At the ML-RPBE level, the (001) surface of RuTi7O16 in P2/m shows an OH adsorption energy (RPBE) of 1.39 eV.

At the ML model of the study of adsorption in HSE06+D4 (starting from r2SCAN's structures) level, ordered Zr0.25Hf0.75C(001) surface in I4/mmm, #139 shows a ΔE_ads of S (HSE06-D4) of -1.32 eV.

According to ML-RPBE, RhZn2Zr3(001) surface in P4/mmm, #123 has an O adsorption energy (RPBE) of -2.48 eV.

According to ML-RPBE, ordered Ta0.25Nb0.75CuO4(0001) surface in P3, #143 has a N adsorption energy (RPBE) of 2.07 eV.

According to ML-r²SCAN, N5Sc4Ti(001) surface in C2/m, #12 has a meta-GGA (r2SCAN) adsorption energy for *H of -0.88 eV.

According to ML-r²SCAN, the (130) surface of Ca3GeS2 in Cmcm has a meta-GGA (r2SCAN) adsorption energy for *O of -1.05 eV.

According to an ML model of the study of adsorption in HSE06+D4 (starting from r2SCAN's structures), AgNb2Ta(110) surface in Ama2, #40 has an E_ads of CH3 (HSE06+D4) of -0.40 eV.

At the ML model of the study of adsorption in HSE06+D4 (starting from r2SCAN+rVV10's structures) level, AlCo4Si3(10-11) surface in R3, #146 shows a ΔE_ads of S (HSE06-D4) of -1.71 eV.